Estimated by a model fitted to DFT

ML-HSE06 gives the nearest-neighbour configuration of one Nb atom in place of a host Ga atom and Te substituting for O in β-Ga2O3 (remark: shallow levels aren't counted) a transition level above valence band (+4/+2) of 1.08 eV.
surrogate r2SCAN predicts that Si migration by the interstitial mechanism in CaF2 (space group Fm-3m) (fluorite-type, charge 0) has a migration energy of 0.81 eV.
ML-predicted HSE06 predicts that Zr on Mg's site next to interstitial F in rock-salt MgO has a binding energy when E_F lies at the valence band's top of -0.52 eV.
estimated HSE06 predicts that the first-neighbour pair formed by an interstitial Na atom and the Cr_i defect in monoclinic ZrO2 (remark: shallow levels aren't counted) has a E(+4/+3) − E_VBM of 1.74 eV.
ML-estimated HSE06 predicts that the Cl_O-N_i complex in rutile GeO2 (space group P42/mnm) has a charge-conserving binding energy for Cl_O(+1) + N_i(+2) → Cl_O–N_i(+3) of -1.17 eV.
ML-HSE06 predicts that a complex of an Al atom occupying a Sn site and F replacing an O atom in α-SnO (space group P4/nmm) (remark: shallow levels aren't counted) has a transition level above valence band (+1/0) of 0.03 eV.
estimated HSE06 predicts that the Ti-on-W substitution with C occupying one S site as its nearest neighbour in tungstenite (WS2) (space group P63/mmc) has a binding energy (positive if they attract) (C_S(0) + Ti_W(-1) → C_S–Ti_W(-1)) of 0.2 eV.
estimated r2SCAN predicts that migration of interstitial Fe in ZnSe (space group F-43m) (zinc-blende, charge +3) has a hopping barrier for long-range diffusion of 0.74 eV.
ML-estimated HSE06 gives the C_Ga-Cu_i pair in wurtzite GaN (space group P63mc) a pair binding energy for a Fermi level at the valence band's top of 0.26 eV.
ML-predicted r2SCAN predicts that interstitial Te [+6] in wurtzite ZnO has an energy barrier for diffusion (excluding formation) of 2.39 eV.
ML-HSE06 predicts that zinc replacing a germanium atom next to a Ni_i interstitial in diamond-cubic Ge (remark: shallow levels aren't counted) has a ε(0/-1) above the valence band maximum of 0.04 eV.
estimated r2SCAN gives Pd on interstitial sites with charge 0 in zinc-blende GaSb a migration barrier of 0.29 eV.
ML-predicted HSE06 predicts that a nearest-neighbor pair of substitutional Te on the O sublattice and C at an O site in bixbyite In2O3 (remark: shallow levels aren't counted) has a +4/+2 level, VBM-referenced of 2.06 eV.
ML-predicted HSE06 predicts that interstitial Cr next to interstitial N in 4H-SiC has a binding energy (positive if they attract) (between neutral defects) of 2.63 eV.
ML-estimated HSE06 gives the O_i defect immediately neighbouring interstitial Cu in α-Al2O3 a binding energy (positive if they attract) (between neutral defects) of 4.56 eV.
ML-estimated HSE06 predicts that a single Be atom replacing Hf as a nearest neighbour of a single Co interstitial in o-HfO2 (space group Pca21) (remark: shallow levels aren't counted) has a thermodynamic charge transition level (+3/+1) from the valence band of 0.83 eV.